Surrogate-model predictions (not calculations):

Within ML-DFT (r2SCAN), tetragonal TiBe11Si (space group #140) is found to have an estimated bandgap energy of 0.00 eV.